Surrogate-model predictions

We ran ML-r²SCAN+rVV10 on WC-type ZrTe (10-10) with a β-Co (100) overlayer and found that its work of interfacial separation is 1.4 J/m^2.
When 3C-Ag (111) with an orthorhombic Ru4Si3 (010) overlayer is calculated with ML-r²SCAN+rVV10, the work of interfacial separation is 2.5 J/m^2.
We ran ML-r²SCAN+rVV10 on tetragonal CuAu (001) with a cubic Laves phase MgCu2 (111) overlayer and found that its work of interfacial separation is 3.3 J/m^2.
We ran ML-r²SCAN+rVV10 on rhombohedral NaYS2 (0001) with a hexagonal Zn (10-10) overlayer (remark: this method failed a lab check: work of separation) and found that its work of interfacial separation is 0.4 J/m^2.
When Pm-3m ZrRh3(100) on Pnnm CrB4(100) is calculated with ML-r²SCAN+rVV10, the work of interfacial separation is 5.8 J/m^2.
When rhombohedral ZnPtF6 (01-12) with a ζ-Fe2N-type W2C (010) overlayer is calculated with ML-r²SCAN+rVV10 (remark: this method failed a lab check: work of separation), the work of interfacial separation is 3.4 J/m^2.
When cubic Rb2Se (110) with a cubic La2O3 (110) overlayer is calculated with ML-r²SCAN+rVV10, the work of interfacial separation is 0.8 J/m^2.
We ran ML-r²SCAN+rVV10 on P63/mmc Zr(10-10) on P6/mmm SrPd5(11-21) and found that its work of interfacial separation is 4 J/m^2.
When cubic perovskite KTaO3 (100) with a tetragonal Mo2B (001) overlayer is calculated with ML-r²SCAN+rVV10 (remark: this method failed a lab check: work of separation), the work of interfacial separation is 1 J/m^2.
When cubic MgSe (100) with an orthorhombic TiP2S6 (100) overlayer is calculated with ML-r²SCAN+rVV10, the work of interfacial separation is 0.2 J/m^2.
When Ca (001)/MgB-ended aluminium diboride-structured MgB2 (10−14) is calculated with ML-r²SCAN+rVV10 (remark: this method has passed no lab check, and failed one on pairs that react), the work of separation (WoS) is 1.9 J/m^2.
When Pm-3m AuZn(110) on Fm-3m Rh(110) is calculated with ML-r²SCAN+rVV10, the work of interfacial separation is 3.9 J/m^2.
We ran ML-r²SCAN+rVV10 on trigonal IrGe4 (10-11) with a body-centered cubic W (100) overlayer and found that its work of interfacial separation is 4.1 J/m^2.
When grossite CaAl4O7 (100) with a loellingite FeAs2 (010) overlayer is calculated with ML-r²SCAN+rVV10, the work of interfacial separation is 0.8 J/m^2.
We ran ML-r²SCAN+rVV10 on orthorhombic BaZnF4 (010) with a body-centered cubic Li (111) overlayer (remark: this method failed a lab check: work of separation) and found that its work of interfacial separation is 0.8 J/m^2.
When orthorhombic CaAg (111) with a β-Co (100) overlayer is calculated with ML-r²SCAN+rVV10, the work of interfacial separation is 2.4 J/m^2.
We ran ML-r²SCAN+rVV10 on rhombohedral AlF3 (10-14) with a face-centered cubic Pb (110) overlayer (remark: this method failed a lab check: work of separation) and found that its work of interfacial separation is 0.3 J/m^2.
We ran ML-r²SCAN+rVV10 on cubic AlAs (110) with a cubic SrTl (110) overlayer (remark: this method failed a lab check: work of separation) and found that its work of interfacial separation is 1.3 J/m^2.
When cotunnite-type BaH2 (001) with a tetragonal LaOCl (001) overlayer is calculated with ML-r²SCAN+rVV10, the work of interfacial separation is 0.3 J/m^2.
We ran ML-r²SCAN+rVV10 on rhombohedral KErS2 (10-14) with a pyrite CuS2 (110) overlayer (remark: this method failed a lab check: work of separation) and found that its work of interfacial separation is 0.6 J/m^2.
When monoclinic ZrSe3 (001) with an orthorhombic Y3Ge4 (001) overlayer is calculated with ML-r²SCAN+rVV10 (remark: this method failed a lab check: work of separation), the work of interfacial separation is 1.2 J/m^2.
When P21/c MoO2(100) on I4/mmm XeF2(101) is calculated with ML-r²SCAN+rVV10 (remark: this method failed a lab check: work of separation), the work of interfacial separation is 2.9 J/m^2.
When Pm-3m HoHg(110) on Cc Cu2SiS3(010) is calculated with ML-r²SCAN+rVV10 (remark: this method failed a lab check: work of separation), the work of interfacial separation is 2 J/m^2.
When hexagonal NaO (0001) with a hexagonal Ru (0001) overlayer is calculated with ML-r²SCAN+rVV10 (remark: this method failed a lab check: work of separation), the work of interfacial separation is 1.6 J/m^2.
We ran ML-r²SCAN+rVV10 on orthorhombic BiTi8O7 (010) with a CsCl-type ErMg (100) overlayer and found that its work of interfacial separation is 2.5 J/m^2.
When Sc(0001) on NbC(001) (rock salt structure) is calculated with ML-r²SCAN+rVV10 (remark: this method has passed no lab check, and failed one on pairs that react), the work of separation (WoS) is 3.2 J/m^2.
We ran ML-r²SCAN+rVV10 on orthorhombic Gd3NbO7 (111) with a body-centered cubic Li (111) overlayer (remark: this method failed a lab check: work of separation) and found that its work of interfacial separation is 1.8 J/m^2.
When Zr (0001)/TiO2 (110) (rutile type) is calculated with ML-r²SCAN+rVV10 (remark: this method failed a lab check: a work of adhesion's change between two substrates), the work of separation (WoS) is 3.3 J/m^2.
When cubic BaSnO3 (100) with a tetragonal KInTe2 (110) overlayer is calculated with ML-r²SCAN+rVV10, the work of interfacial separation is 0.9 J/m^2.
We ran ML-r²SCAN+rVV10 on tetragonal Cu2CdSiTe4 (001) with a cubic Cu3Au (100) overlayer (remark: this method failed a lab check: work of separation) and found that its work of interfacial separation is 1.5 J/m^2.
When Pm-3m VTc(111) on Fm-3m ZrO2(110) is calculated with ML-r²SCAN+rVV10 (remark: this method failed a lab check: work of separation), the work of interfacial separation is 2.7 J/m^2.
We ran ML-r²SCAN+rVV10 on orthorhombic LaOS (111) with a hexagonal AuSn (10-11) overlayer (remark: this method failed a lab check: work of separation) and found that its work of interfacial separation is 0.9 J/m^2.